To the reader: each result here is what a machine-learned model estimates the named functional would give, not a calculation or measurement. Some random noise has been added.

In the ML-r2SCAN meta-GGA description of a layer of Au (111) on a substrate of BeO (11-20) (wurtzite structure) with 1.2e15 Zr atoms per square centimetre sandwiched between them (remark: not checked against measurements), the interfacial work of separation (both surfaces relaxed, impurity retained by the one that binds it more strongly) is 1.7 J/m2.
Note on interstitial Al at the interface of Ge (100) with an overlayer of LaGa2 (relaxed from COD 8101139) (remark: an idealized interface): interface segregation energy (lowest-energy interface site minus semiconductor bulk site) with ML-r2SCAN meta-GGA is -2.1 eV.
This section concerns Ni2Si (210) (Co2Si structure) coated with CuAu (101), with F impurities at 9.7e14 cm⁻² at the boundary (remark: this method has passed no lab check, and failed one on pairs that react), whose relaxed work of separation (impurity left on the energetically preferred surface) in ML-r²SCAN+rVV10 is 1.0 J/m2.
Applied to an overlayer of Pt (111) on MgGa2O4 (001) (spinel structure) with an amount of F equivalent to 0.67 ML at the buried interface (remark: this method failed a lab check: a work of adhesion's change between two substrates), ML-r²SCAN+rVV10 gives the relaxed separation work as 1.1 J/m2.
The segregation energy (energy change on moving the dopant from inside the semiconductor to its most stable interface site) that ML-r2SCAN meta-GGA assigns to interstitial S at the plane of contact between PtTe2 and Si (110) (remark: an idealized interface) is about -2.12 eV.
According to ML-HSE06 hybrid DFT, the E_b (positive if bound) for neutral pair from neutral constituents for a bromine–boron defect pair (Br_{Ge}–Bᵢ) in zinc-blende Si₀.₅Ge₀.₅ (F4̄3m, an ordered alloy) equals 3.7 eV.
The ML-r2SCAN meta-GGA functional places the best-site segregation energy for one Hf atom in an interstitial position at the interface that Si (110) forms with Sr (fcc) (remark: an idealized interface) at -1.32 eV.
For a defect pair of a phosphorus-for-sulfur substitution and tantalum in an interstitial position in 2H-WS₂, the binding energy (positive if they attract) (between neutral defects) expected from ML-HSE06 hybrid DFT is about 2.4 eV.
Applied to RuAl (110) on Al2O3 (100) (β-gallia structure) with Mg at an areal density of 2.0 nm^-2 between them (remark: this method failed a lab check: a work of adhesion's change between two substrates), ML-r²SCAN+rVV10 gives the relaxed work of separation as 0.79 J/m2.
The E_b (neutral defects, energy released on pairing) obtained with ML-HSE06 hybrid DFT for the fluorine interstitial next to lithium incorporated on the germanium sublattice in zinc-blende SiGe (ordered alloy) is about 2.43 eV.
Checked the ML-HSE06 hybrid DFT Eb (positive means attraction) for neutral defects for a pair made of interstitial Zn and F at an interstitial site in ZnTe and got 2.08 eV.
The ML-HSE06 hybrid DFT data give the binding energy (positive if they attract) (between neutral defects) for Sb on Te's site next to interstitial vanadium in ZnTe (F-43m) as about 2.2 eV.
Within ML-HSE06 hybrid DFT, the binding energy (positive if they attract) (between neutral defects) for a carbon–gallium defect pair (C(O)–Ga(Be)) in wurtzite BeO comes to 5.8 eV.
For Au on Sr's site next to Ca on Ti's site in tetragonal SrTiO3 (I4/mcm), the E_bind (neutral pair from neutral constituents, energy cost of separating the pair) at the ML-HSE06 hybrid DFT level of theory is about 0.2 eV.
When the Bi (0001)/Ta-terminated TaB2 (0001) (aluminium diboride structure) stack with O at 11.3 atoms per nm² between the layers (remark: this method has passed no lab check, and failed one on pairs that react) is treated with ML-r²SCAN+rVV10, the relaxed separation work is 0.5 J/m2.
